Estimates from a network trained on simulations for known or invented materials (not simulated directly)

Compound & Space group & System & Theory & Remark & Result \\
\hline
In0.8125Ga0.1875P/In0.75Ga0.25As on InP(001) & - & - & ML-HSE06 with spin–orbit coupling & this method failed a lab check & valence band offset ΔE$_v$ (positive if lower in In$_{0.75}$Ga$_{0.25}$As) -0.4 eV \\
RbNa(BF$_4$)$_2$ & R-3m, No. 166 & neutral boron-site vacancy, B-rich & ML-r²SCAN & - & formation enthalpy 12.8 eV \\
PbTiO3/BaTiO3 on KTa0.25Sb0.75O3(001) & - & - & an ML model of a dielectric-dependent hybrid with spin–orbit coupling & this method failed a lab check & valence band offset ΔE$_v$ (positive if lower in BaTiO$_3$) 0.9 eV \\
Bi$_7$O$_5$F$_{11}$ & C2, No. 5 & - & ML-r²SCAN & - & m$_e$* 1.5 m0 \\
non-crystalline Ga$_{41}$Hf$_{34}$Ge$_{25}$ & - & - & ML-r2SCAN+rVV10 & a learned potential made the glass & mass density 9.6 g/cc \\
Bi4V2O11 & P-1 & Rh on V's site & ML-HSE06 & further charges may be stable & (+/0) charge transition level above the VBM 0.5 eV \\
S$_{68}$Sb$_{25}$Se$_7$ glass & - & - & an ML model of a learned potential & - & mass density 3.5 g/cc \\
Zn5TeS4 & I-4 & (120) surface & ML-r²SCAN & - & valence band maximum below the vacuum level 6.0 eV \\
BaMg$_2$MoN$_4$ & P3$_1$21, No. 152 & temperature: 300 & ML-r²SCAN & - & κ$_L$ (avg., isotopically pure, 300 K, r2SCAN-BTE) 7 W m-1 K-1 \\
HfTi$_2$Ni$_3$Mo$_3$O$_{18}$ & R3m, No. 160 & - & ML-r²SCAN & - & effective hole mass 7 m0 \\
AsVCl$_6$ & C2/c, No. 15 & - & ML-r2SCAN+U+rVV10 & - & effective hole mass 7 m0 \\
CaBi & Fm-3m & (100) surface & ML-r2SCAN+rVV10 & - & γ$_{surf}$ 0.5 J m-2 \\
Sr$_{16}$Ge$_{15}$O$_{48}$N & P-1, No. 2 & - & ML-r2SCANh & - & ΔH$_f$ -2.4 eV/atom \\
Sn & I4$_1$/amd, No. 141 & dilute Ru impurity & ML-r²SCAN & - & solution energy relative to the elemental solute 1.0 eV \\
K$_2$In$_2$Se$_3$ & C2/m, No. 12 & - & ML-r2SCAN+rVV10 & - & estimated bandgap energy 1.4 eV \\
La4PdTe3 & Pmn21 & - & ML-HSE06 & - & estimated bandgap energy 0.0 eV \\
Rh$_6$BeIn$_5$ (0 0 1) surface & Immm, No. 71 & - & ML-RPBE & - & CO adsorption energy (RPBE) -1.6 eV \\
KY$_3$S$_4$ & R-3m, No. 166 & - & ML-r2SCAN+U+rVV10 & - & B$_0$ 66 GPa \\
Y$_2$O$_3$/Al$_2$O$_3$-doped SiO$_2$ glass (13.3 mol% Y$_2$O$_3$ and 7.2 mol% Al$_2$O$_3$) & - & - & ML-r2SCAN+rVV10 & a learned potential made the glass & mass density 3.0 g/cc \\
FrB2F7 & P2/m & - & ML-r2SCAN, quasi-harmonic to first order & - & direction-averaged linear expansion coefficient α$_L$(300 K) computed with the r2SCAN functional 29 10⁻⁶/K \\
Cs$_6$BaI$_8$ & Fm-3m, No. 225 & - & ML-r2SCAN+rVV10 & - & modulus of rigidity (G) 4.7 GPa \\
HfPdSn(100) [F-43m] covered by lithium(100) [Im-3m] & - & - & ML-r2SCAN+rVV10 & this method failed a lab check & W$_{sep}$ 1.7 J m-2 \\
Ru$_2$As (1 0 0) surface & Pnma, No. 62 & - & ML-r2SCAN+rVV10 & - & E$_{vac}$ − E$_F$ 4.7 eV \\
ZrO$_2$-Al$_2$O$_3$-GeO$_2$ glass (23.5 mol% Al$_2$O$_3$ and 21 mol% GeO$_2$, balance ZrO$_2$) & - & - & ML-r2SCAN with HSE06's shift & a learned potential made the glass; this method failed a lab check & estimated Tauc gap energy E$_T$ 5.3 eV \\